Predictions of a model fitted to DFT for known or invented materials (not calculations).

ML-r2SCAN+rVV10 with HSE06 band edges run on ErAuSn(110) on tetragonal HfO₂(001) (remark: 4f levels left out) finished: VBM of ErAuSn relative to HfO₂ = 4.94 eV
ML-r2SCAN+rVV10 with HSE06 band edges run on I4/mmm Bi2O2Se(103) on Fd-3m CoCr2O4(110) finished: VBM of Bi₂O₂Se relative to CoCr₂O₄ = 0.46 eV
ML-r2SCAN+rVV10 with HSE06 band edges run on Pnnm PtO2(100) on P3221 SiO2(01-11) finished: VBM of PtO₂ relative to SiO₂ = 1.38 eV
ML-r2SCAN+rVV10 with HSE06 band edges run on LaYO₃(110) on 4H SiC(0001)A finished: VBM of LaYO₃ relative to SiC = -2.40 eV
ML-r2SCAN+rVV10 with HSE06 band edges run on P-4m2 Si3Ge(112) [diamond structure (110)] on P3221 SiO2(10-10) finished: VBM of Si₃Ge relative to SiO₂ = 4.28 eV
ML-r2SCAN+rVV10 with HSE06 band edges run on Ba₂ZnSb₂(110) on ZnO(101̄0) finished: VBM of Ba₂ZnSb₂ relative to ZnO = 2.74 eV
ML-r2SCAN+rVV10 with HSE06 band edges run on La₂O₂Se(011̄1) on PrOCl(001) (remark: 4f levels left out) finished: VBM of La₂O₂Se relative to PrOCl = 2.23 eV
ML-r2SCAN+rVV10 with HSE06 band edges run on Ca₂Nb₂O₇(110) on Fe(110) (Fd3̄m) finished: VBM of Ca₂Nb₂O₇ relative to Fe = -1.25 eV